{"compound": "1L-GaSe/RuO2(110)", "method": "ML-r2SCAN+rVV10", "unrelaxed work of separation [J/m²]": 0.35}
{"compound": "ScIr2 on AlGaAs2(001)", "method": "ML-r2SCAN with HSE06 band edges", "remark": "this method failed a lab check", "electron barrier [eV]": 0.65}
{"compound": "amorphous Ta70Zn17Hf13 oxide", "method": "ML-r2SCAN with HSE06's shift", "remark": "a learned potential made the glass; this method failed a lab check", "estimated Tauc gap [eV]": 4.73}
{"compound": "GeNb2O7", "space_group": "Pa-3, cubic", "method": "ML-HSE06", "estimated band gap [eV]": 4.73}
{"compound": "LiCd2AlTe4", "space_group": "Pmn21, orthorhombic", "method": "ML-r2SCAN+rVV10", "remark": "without LO-TO splitting", "highest zone-center phonon frequency [cm⁻¹]": 363}
{"compound": "As2TeSi2", "space_group": "Im-3, cubic", "method": "ML-r2SCAN and r2SCAN+rVV10", "static dielectric constant": 12.5}
{"compound": "amorphous Sb37Ge13Se37Te13", "method": "ML-r2SCAN+rVV10", "remark": "a learned potential made the glass", "Young's modulus [GPa]": 22.2}
{"compound": "(Ga,Sr)Ox-inserted amorphous SiO2/HfO2 (inserted cations: 75% Ga, 25% Sr)", "method": "ML-r²SCAN", "remark": "a learned potential made the glass; this method failed a lab check; the HfO2 is largely crystalline", "threshold shift [V]": -0.316}